Machine-learning estimates, not calculations

## rutile SnO2 (P42/mnm), B replacing Sn neighboring Y replacing Sn (BSn–YSn)
surrogate HSE06 results
binding energy (positive if they attract) (B_Sn(+1) + Y_Sn(0) → B_Sn–Y_Sn(+1)): 1.53 eV

## rutile TiO2, Hf replacing Ti neighboring W replacing Ti (HfTi–WTi)
estimated HSE06 results
binding energy (positive if they attract) (Hf_Ti(0) + W_Ti(0) → Hf_Ti–W_Ti(0)): 0.02 eV

## theta-Al2O3, Sb replacing Al neighboring an O-site vacancy (SbAl–VO)
ML-HSE06 results
remark: shallow levels aren't counted
transition level above valence band (+4/+2): 1.2 eV

## 4H-SiC (P63mc), Cu on C's site next to interstitial Li
surrogate HSE06 results
remark: shallow levels aren't counted
transition level above valence band (-1/-2): 2.2 eV

## HfO2 (Pca21), As replacing Hf neighboring Sn replacing Hf (AsHf–SnHf)
surrogate HSE06 results
binding energy (positive if they attract) (As_Hf(+1) + Sn_Hf(0) → As_Hf–Sn_Hf(+1)): 0.26 eV

## GaN, nitrogen divacancy (VN–VN)
ML-HSE06 results
binding energy (positive if they attract) (v_N(+1) + v_N(+3) → v_N–v_N(+4)): -0.88 eV

## rhombohedral YOF, Si hopping between interstitial positions, charge state +2
ML-HSE06 results
migration barrier: 1.59 eV

## CdTe, S hopping between interstitial positions, charge state 0
ML-predicted HSE06 results
migration barrier: 0.66 eV

## fluorite CaF2, O replacing F neighboring Be in an interstitial position (O_F–Be_i)
estimated HSE06 results
remark: shallow levels aren't counted
transition level above valence band (+2/+1): 1.93 eV

## HfZrO4 (Pc), F replacing O neighboring Si replacing Hf (FO–SiHf), ordered alloy structure
estimated HSE06 results
binding energy (positive if they attract) (F_O(-1) + Si_Hf(-2) + 2 e⁻ → F_O–Si_Hf(-5)): 1.11 eV

## ZrSiO4 (I41/amd), Ge on Zr's site next to Ta on Si's site
ML-HSE06 results
binding energy (positive if they attract) (Ge_Zr(-2) + Ta_Si(-1) → Ge_Zr–Ta_Si(-3)): 0.52 eV

## bromellite (BeO), La replacing Be neighboring H in an interstitial position (La_Be–H_i)
estimated HSE06 results
binding energy (positive if they attract) (Fermi level at the valence band's top): -0.58 eV

## alpha-quartz SiO2 (P3221), Zn replacing Si neighboring vanadium in an interstitial position
ML-predicted HSE06 results
binding energy (positive if they attract) (Zn_Si(-2) + vanadium_i(+2) → Zn_Si–vanadium_i(0)): 3.78 eV

## quartz-type GeO2, Ag replacing Ge neighboring P replacing O (AgGe–PO)
ML-estimated HSE06 results
remark: shallow levels aren't counted
transition level above valence band (0/-1): 3.14 eV

## Si, substitutional Ag dopant neighboring vanadium in an interstitial position
ML-estimated HSE06 results
binding energy (positive if they attract) (Ag_Si(0) + vanadium_i(+2) → Ag_Si–vanadium_i(+2)): 1.06 eV

## Ge, Si hopping between interstitial positions, charge state 0
estimated HSE06 results
migration barrier: 0.68 eV